# Surrogate-model predictions for known or invented materials (not first-principles results)

P-3m1 Ta2C(0001) on top of P-4m2 InGaP2(100) [zincblende (110)] was studied in ML-r2SCAN+rVV10 (remark: this method failed a lab check), where its work of separation per unit area equals 3.27 J/m^2.
Within ML-r2SCAN, HfAlTe(1 1 0) surface (space group P4/nmm, No. 129) is found to have an E_vac − EF of 3.93 eV.
Sr2NiH4 (space group Pmmn) was studied in ML-r2SCAN, where its ΔHf equals -0.55 eV per atom.
the Fm-3m Pt(111)/R3m RbIO3(11-20) interface was studied in ML-r2SCAN+rVV10 with HSE06 band edges (remark: this method failed a lab check), where its barrier height ΦBn equals 1.29 eV.
Within ML-r2SCAN, Au2Ca3Sb(10-11) surface (space group P-3m1, No. 164) is found to have an E_vac − EF of 2.89 eV.
BeCd2Te3 (space group C2, No. 5) was studied in ML-r2SCAN and r2SCAN+rVV10, where its εs equals 10.4.
Within ML-r2SCAN, a neutral Te vacancy in Ra4GeTe2 (space group I-42d) (Te-rich) is found to have an E_form of 4.46 eV.
C24H24O18Yb2 (space group P-1, No. 2) was studied in ML-r2SCAN+rVV10, where its bulk modulus K equals 25.0 GPa.
Within ML-HSE06, In2FeCoO6 (space group R3, No. 146) is found to have an estimated electronic band gap of 3.37 eV.
Au12Ag8Cu6Zn6Ti9S4 (space group P-3m1, No. 164) was studied in ML-r2SCAN, where its bulk modulus K equals 125 GPa.
Within ML-r2SCAN, a neutral N vacancy in Sc2Zr4N3 (space group P42/mnm) (N-rich) is found to have an E_form of 4.41 eV.
Within ML-r2SCAN+rVV10 with HSE06 band edges, antisite Se on the Ta sublattice (SeTa) in TaCs3Se4 (space group Pnma, No. 62) (remark: further charges may be stable) is found to have a (+/0) level relative to the valence band maximum of 0.97 eV.
BiAlO3/LaGaO3 on BaSn0.5Ti0.5O3(001) was studied in an ML model of a dielectric-dependent hybrid + spin-orbit coupling (remark: this method failed a lab check), where its band offset CBM(LaGaO3) − CBM(BiAlO3) equals 2.00 eV.
Within ML-HSE06 + spin-orbit coupling, Ga0.5In0.5Sb/Al0.5In0.5Sb on In0.375Ga0.625Sb(001) (remark: this method failed a lab check) is found to have a band offset VBM(In0.5Ga0.5Sb) − VBM(In0.5Al0.5Sb) of 0.22 eV.
ZnMgSeS(11-20) surface (space group R3m, No. 160) (from the bulk band edges) was studied in ML-r2SCAN+rVV10, where its valence band maximum below the vacuum level equals 6.08 eV.
Within ML-r2SCAN, Y3In9Tc4N2O2 (space group Pmmm) is found to have a plasma frequency of 2.77 eV.
Fm-3m CdF2(111) deposited on P-3m1 Pr2O3(0001) was studied in ML-r2SCAN+rVV10 with HSE06 band edges (remark: 4f levels left out), where its band offset VBM(CdF2) − VBM(Pr2O3) equals -2.52 eV.
Within ML-r2SCAN+rVV10 with HSE06 band edges, Pnma CaMnO3(010) on P4mm SrTiO3(100) is found to have a band offset VBM(CaMnO3) − VBM(SrTiO3) of -0.27 eV.
NaSbO3/Y0.5La0.5ScO3 on AgNbO3(001) was studied in an ML model of a dielectric-dependent hybrid + spin-orbit coupling (remark: this method failed a lab check), where its band offset CBM(La0.5Y0.5ScO3) − CBM(NaSbO3) equals 3.84 eV.
amorphous Ta2O5-SnO2 (33.3 mol% SnO2, balance Ta2O5) was studied in ML-r2SCAN+rVV10 (remark: a learned potential made the glass), where its energy of formation ΔEf equals -2.81 eV per atom.
Within ML-r2SCAN+rVV10 with HSE06 band edges, Pt(111) in contact with MgSiN2(100) is found to have a barrier height ΦBn of 3.65 eV.
Within ML-r2SCAN, Ge and Ti on each other's sites in TiGe2 (space group Fd-3m) (charge: 0) is found to have a ΔE for site exchange of a nearby atom pair of 2.93 eV.
Fe2Mg3S6(1 0 1) surface (space group Pmmn, No. 59) was studied in ML-r2SCAN, where its valence band maximum below the vacuum level equals 5.82 eV.
The (100) surface of Cs24O7Te4 (space group Pm) was studied in ML-r2SCAN+rVV10, where its surface energy γ equals 0.17 J/m^2.